formula, functional, remark, result
"KNbO₃/YₓBi₁₋ₓScO₃ (x = 0.5) heterojunction, strained to PbSnO₃ (001)", an ML model of a dielectric-dependent hybrid+SOC, this method failed a lab check, conduction band step from KNbO₃ to Y₀.₅Bi₀.₅ScO₃ 1.8 eV
"SrZrₓTi₁₋ₓO₃ (x = 0.25)/KNbO₃ heterojunction, strained to BaSnO₃ (001)", an ML model of a dielectric-dependent hybrid+SOC, this method failed a lab check, conduction band step from SrZr₀.₂₅Ti₀.₇₅O₃ to KNbO₃ -0.7 eV
"LaGaₓSc₁₋ₓO₃ (x = 0.25)/YGaO₃ heterojunction, strained to PbSnO₃ (001)", an ML model of a dielectric-dependent hybrid+SOC, this method failed a lab check, conduction band step from LaGa₀.₂₅Sc₀.₇₅O₃ to YGaO₃ -0.9 eV
PbSnO3/KNbO3 on BaZr0.75Sn0.25O3(001), an ML model of a dielectric-dependent hybrid+SOC, this method failed a lab check, conduction band step from PbSnO₃ to KNbO₃ -0.5 eV
"AgNbO₃/CaHfₓSn₁₋ₓO₃ (x = 0.25) heterojunction, strained to LaInO₃ (001)", an ML model of a dielectric-dependent hybrid+SOC, this method failed a lab check, conduction band step from AgNbO₃ to CaHf₀.₂₅Sn₀.₇₅O₃ 1.6 eV
NaTaO3/Ba0.5Sr0.5TiO3 on KTa0.5Sb0.5O3(001), an ML model of a dielectric-dependent hybrid+SOC, this method failed a lab check, conduction band step from NaTaO₃ to Ba₀.₅Sr₀.₅TiO₃ -0.5 eV
KNbO3/KNbO3 on BaSnO3(001), an ML model of a dielectric-dependent hybrid+SOC, this method failed a lab check, conduction band step from the first layer to the second layer 0.0 eV
"BaₓSr₁₋ₓTiO₃ (x = 0.5)/SrZrO₃ heterojunction, strained to PrScO₃ (001)", an ML model of a dielectric-dependent hybrid+SOC, this method failed a lab check, conduction band step from Ba₀.₅Sr₀.₅TiO₃ to SrZrO₃ 1.8 eV
"BaₓPb₁₋ₓHfO₃ (x = 0.5)/SrZrₓHf₁₋ₓO₃ (x = 0.75) heterojunction, strained to Sr₀.₅Pb₀.₅HfO₃ (001)", an ML model of a dielectric-dependent hybrid+SOC, this method failed a lab check, conduction band step from Ba₀.₅Pb₀.₅HfO₃ to SrZr₀.₇₅Hf₀.₂₅O₃ 0.9 eV
"SrZrO₃/Ba₀.₅Ca₀.₅Hf₀.₂₅Sn₀.₇₅O₃ heterojunction, strained to SrZrO₃ (001)", an ML model of a dielectric-dependent hybrid+SOC, this method failed a lab check, conduction band step from SrZrO₃ to Ba₀.₅Ca₀.₅Hf₀.₂₅Sn₀.₇₅O₃ -1.2 eV
"β-(AlₓGa₁₋ₓ)₂O₃ (x = 0.625)/β-Ga₂O₃ heterojunction, strained to β-AlGaO₃ (001)", an ML model of a dielectric-dependent hybrid+SOC, this method failed a lab check, conduction band step from β-Al₁.₂₅Ga₀.₇₅O₃ to β-Ga₂O₃ -1.2 eV
"Sr₀.₅Ca₀.₅Zr₀.₇₅Hf₀.₂₅O₃/CaTiO₃ heterojunction, strained to Ba₀.₅Pb₀.₅TiO₃ (001)", an ML model of a dielectric-dependent hybrid+SOC, this method failed a lab check, conduction band step from Sr₀.₅Ca₀.₅Zr₀.₇₅Hf₀.₂₅O₃ to CaTiO₃ -1.8 eV
"BaTiO₃/PbTiO₃ heterojunction, strained to Ba₀.₅Sr₀.₅Sn₀.₂₅Ge₀.₇₅O₃ (001)", an ML model of a dielectric-dependent hybrid+SOC, this method failed a lab check, conduction band step from BaTiO₃ to PbTiO₃ 0.1 eV
SrSnO3/Sr0.5Pb0.5Sn0.75Ti0.25O3 on SrTiO3(001), an ML model of a dielectric-dependent hybrid+SOC, this method failed a lab check, conduction band step from SrSnO₃ to Sr₀.₅Pb₀.₅Sn₀.₇₅Ti₀.₂₅O₃ 0.7 eV
"β-Al₀.₂₅In₀.₂₅Ga₁.₅O₃/β-(AlₓGa₁₋ₓ)₂O₃ (x = 0.625) heterojunction, strained to β-In₀.₅Ga₁.₅O₃ (010)", an ML model of a dielectric-dependent hybrid+SOC, this method failed a lab check, conduction band step from β-Al₀.₂₅In₀.₂₅Ga₁.₅O₃ to β-Al₁.₂₅Ga₀.₇₅O₃ 1.1 eV
BaZr0.75Hf0.25O3/KTaO3 on SrSnO3(001), an ML model of a dielectric-dependent hybrid+SOC, this method failed a lab check, conduction band step from BaZr₀.₇₅Hf₀.₂₅O₃ to KTaO₃ -1.4 eV
"β-(AlₓGa₁₋ₓ)₂O₃ (x = 0.75)/β-(AlₓGa₁₋ₓ)₂O₃ (x = 0.625) heterojunction, strained to β-Ga₂O₃ (2̄01)", an ML model of a dielectric-dependent hybrid+SOC, this method failed a lab check, conduction band step from β-Al₁.₅Ga₀.₅O₃ to β-Al₁.₂₅Ga₀.₇₅O₃ -0.2 eV
"La₀.₅Y₀.₅Ga₀.₅Lu₀.₅O₃/SrZrO₃ heterojunction, strained to Ca₀.₅Pb₀.₅Sn₀.₅Ti₀.₅O₃ (001)", an ML model of a dielectric-dependent hybrid+SOC, this method failed a lab check, conduction band step from La₀.₅Y₀.₅Ga₀.₅Lu₀.₅O₃ to SrZrO₃ -1.5 eV
LaScO3/CaTiO3 on KTa0.75Sb0.25O3(001), an ML model of a dielectric-dependent hybrid+SOC, this method failed a lab check, conduction band step from LaScO₃ to CaTiO₃ -2.4 eV
"SrSnₓTi₁₋ₓO₃ (x = 0.75)/KTaₓSb₁₋ₓO₃ (x = 0.5) heterojunction, strained to Ba₀.₅Pb₀.₅GeO₃ (001)", an ML model of a dielectric-dependent hybrid+SOC, this method failed a lab check, conduction band step from SrSn₀.₇₅Ti₀.₂₅O₃ to KTa₀.₅Sb₀.₅O₃ -0.2 eV
"LaₓBi₁₋ₓInO₃ (x = 0.5)/NaSbO₃ heterojunction, strained to KNbO₃ (001)", an ML model of a dielectric-dependent hybrid+SOC, this method failed a lab check, conduction band step from La₀.₅Bi₀.₅InO₃ to NaSbO₃ -2.6 eV
"KTaO₃/SrHfO₃ heterojunction, strained to La₀.₅Bi₀.₅Al₀.₂₅In₀.₇₅O₃ (001)", an ML model of a dielectric-dependent hybrid+SOC, this method failed a lab check, conduction band step from KTaO₃ to SrHfO₃ 2.4 eV
"BaₓPb₁₋ₓTiO₃ (x = 0.5)/BaₓCa₁₋ₓZrO₃ (x = 0.5) heterojunction, strained to SrZr₀.₇₅Sn₀.₂₅O₃ (001)", an ML model of a dielectric-dependent hybrid+SOC, this method failed a lab check, conduction band step from Ba₀.₅Pb₀.₅TiO₃ to Ba₀.₅Ca₀.₅ZrO₃ 1.8 eV
"AgTaₓNb₁₋ₓO₃ (x = 0.75)/SrₓCa₁₋ₓZrO₃ (x = 0.5) heterojunction, strained to La₀.₅Bi₀.₅Al₀.₂₅In₀.₇₅O₃ (001)", an ML model of a dielectric-dependent hybrid+SOC, this method failed a lab check, conduction band step from AgTa₀.₇₅Nb₀.₂₅O₃ to Sr₀.₅Ca₀.₅ZrO₃ 2.0 eV
"PbZrₓTi₁₋ₓO₃ (x = 0.75)/K₀.₅Na₀.₅Ta₀.₇₅Nb₀.₂₅O₃ heterojunction, strained to PbSnO₃ (001)", an ML model of a dielectric-dependent hybrid+SOC, this method failed a lab check, conduction band step from PbZr₀.₇₅Ti₀.₂₅O₃ to K₀.₅Na₀.₅Ta₀.₇₅Nb₀.₂₅O₃ -0.6 eV
"SrSnₓTi₁₋ₓO₃ (x = 0.25)/NaSbO₃ heterojunction, strained to BaSn₀.₂₅Ti₀.₇₅O₃ (001)", an ML model of a dielectric-dependent hybrid+SOC, this method failed a lab check, conduction band step from SrSn₀.₂₅Ti₀.₇₅O₃ to NaSbO₃ -1.6 eV
β-AlGaO3/β-Al0.25In0.25Ga1.5O3 on β-Ga2O3(001), an ML model of a dielectric-dependent hybrid+SOC, this method failed a lab check, conduction band step from β-AlGaO₃ to β-Al₀.₂₅In₀.₂₅Ga₁.₅O₃ -0.9 eV
"Ba₀.₅Sr₀.₅Hf₀.₅Sn₀.₅O₃/SrTiₓGe₁₋ₓO₃ (x = 0.25) heterojunction, strained to K₀.₅Ag₀.₅TaO₃ (001)", an ML model of a dielectric-dependent hybrid+SOC, this method failed a lab check, conduction band step from Ba₀.₅Sr₀.₅Hf₀.₅Sn₀.₅O₃ to SrTi₀.₂₅Ge₀.₇₅O₃ -2.2 eV
"LaAlₓIn₁₋ₓO₃ (x = 0.5)/KTaₓSb₁₋ₓO₃ (x = 0.5) heterojunction, strained to Ba₀.₅Pb₀.₅TiO₃ (001)", an ML model of a dielectric-dependent hybrid+SOC, this method failed a lab check, conduction band step from LaAl₀.₅In₀.₅O₃ to KTa₀.₅Sb₀.₅O₃ -1.5 eV
"SrHfO₃/LaGaₓSc₁₋ₓO₃ (x = 0.25) heterojunction, strained to K₀.₅Ag₀.₅NbO₃ (001)", an ML model of a dielectric-dependent hybrid+SOC, this method failed a lab check, conduction band step from SrHfO₃ to LaGa₀.₂₅Sc₀.₇₅O₃ 0.6 eV
"β-Al₀.₂₅In₀.₂₅Ga₁.₅O₃/β-(InₓGa₁₋ₓ)₂O₃ (x = 0.125) heterojunction, strained to β-Al₁.₂₅In₀.₂₅Ga₀.₅O₃ (2̄01)", an ML model of a dielectric-dependent hybrid+SOC, this method failed a lab check, conduction band step from β-Al₀.₂₅In₀.₂₅Ga₁.₅O₃ to β-In₀.₂₅Ga₁.₇₅O₃ -0.2 eV
"β-Al₀.₂₅In₀.₅Ga₁.₂₅O₃/β-(InₓGa₁₋ₓ)₂O₃ (x = 0.125) heterojunction, strained to β-Al₀.₇₅Ga₁.₂₅O₃ (010)", an ML model of a dielectric-dependent hybrid+SOC, this method failed a lab check, conduction band step from β-Al₀.₂₅In₀.₅Ga₁.₂₅O₃ to β-In₀.₂₅Ga₁.₇₅O₃ 0.1 eV